{"compound": "LiSnVO4", "space_group": "Imma", "method": "ML-r²SCAN+U", "shear modulus G [GPa]": 63}
{"compound": "Y3CS", "space_group": "Pm-3m", "method": "ML-r²SCAN+rVV10", "shear modulus G [GPa]": 63}
{"compound": "Sr5OSe4", "space_group": "I4", "method": "ML-r²SCAN+rVV10", "shear modulus G [GPa]": 29.9}
{"compound": "Ho5Bi3", "space_group": "P6_3/mcm", "method": "ML-r²SCAN+rVV10", "shear modulus G [GPa]": 37.8}
{"compound": "Sn3Te2O", "space_group": "Immm", "method": "ML-r²SCAN+rVV10", "shear modulus G [GPa]": 27.5}
{"compound": "Ta6PdGe", "space_group": "Pm-3", "method": "ML-r2SCAN", "shear modulus G [GPa]": 82}
{"compound": "Na2SiI6", "space_group": "Fdd2", "method": "ML-r²SCAN+rVV10", "shear modulus G [GPa]": 4.37}
{"compound": "InNb3N4", "space_group": "Pm-3m", "method": "ML-PBEsol", "shear modulus G [GPa]": 66}